Note: every value here is a machine-learned estimate of the named method's result; none was calculated or measured. Some random noise has been added.

Modelling an interface between La5Si3 (relaxed from COD 1531377) and Ge (100) containing a single aluminum interstitial (remark: an idealized interface) with ML-r2SCAN, one finds that the solute segregation energy (energy with the dopant at its preferred interface site less that with it in the semiconductor) is about -3.4 eV.
This section concerns N on Ge's site next to interstitial Zn in zinc-blende SiGe (F-43m, an ordered alloy), whose association energy for neutral defects (energy cost of separating the pair) in ML-HSE06 is about 2.6 eV.
When an extra ruthenium atom between lattice sites at the Si (100) face beneath a layer of Ni2In3 (remark: an idealized interface) is treated with ML-r2SCAN, the energy of segregation (dopant at the optimal interface site minus dopant in the semiconductor) is -1.7 eV.
In the case of the Pd (001)/Li3PO4 (010) (lithiophosphate type) boundary decorated with 11.4 manganese atoms per square nanometre (remark: this method failed a lab check: a work of adhesion's change between two substrates), the relaxed work of separation from ML-r²SCAN+rVV10 is 1.13 J/m2.
Estimated separation energy per unit area (after relaxation, impurity kept on the side that minimizes the energy) for a film of V (110) on Y2O3 (110) (bixbyite type) with 2.5e14 atoms/cm² of zirconium at the interface (remark: this method failed a lab check: a work of adhesion's change between two substrates) (ML-r²SCAN+rVV10): 1.9 J/m2.
Turning to a chromium–antimony defect pair (Crᵢ–Sb_Si) in Si-I, the ML-HSE06 Eb (> 0 is attractive) for neutral pair from neutral constituents amounts to about 0.1 eV.
The ML-HSE06 prediction for the E_b (neutral defects, positive = bound) of a B–Ta defect pair (B(Ga)–Ta(In)) in InGaZnO4 (#10, ordered alloy phase) is 0.9 eV.
At the ML-r2SCAN level, the relaxed work of adhesion for a layer of Cr (110) on a substrate of SrF2 (111) (fluorite type) with hydrogen at an areal density of 11.3 nm^-2 sandwiched between them (remark: not checked against measurements) is 0.04 J/m2.
System: the complex formed by a Ti substitutional on Sn and Ta in an interstitial position in rutile stannic oxide; functional: ML-HSE06; binding energy Eb (energy cost of separating the pair) for neutral pair from neutral constituents: about 0.9 eV.
Turning to Sb incorporated on the In sublattice adjacent to Co incorporated on the In sublattice in CuAu-I ordered In0.5Ga0.5As (alloy in an ordered configuration), the ML-HSE06 association energy (positive if bound) for neutral pair from neutral constituents amounts to 0.8 eV.
In the case of the complex formed when one aluminum atom in an interstitial position joins a dopant-vacancy complex of composition SnV in diamond-cubic Ge (Fd-3m), the trapping energy (energy released when the neutral cluster binds one more neutral interstitial) from ML-HSE06 is 4.8 eV.
